Rough figures, taken from calculations and perturbed at random

## α-quartz SiO2, Sn at a Si site paired with an O_i interstitial
approximate HSE06 results
remark: the host may rearrange around Sn_Si–O_i(-1)
-1/-2 ionization level above the VBM: 4.56 eV

## monoclinic HfO2, substitutional Sr on the Hf site and substitutional Sc on the Hf site on neighbouring sites
approximate HSE06 results
remark: the host may rearrange around Sc_Hf–Sr_Hf(-1)
ε(-1/-3) − E_V: 1.74 eV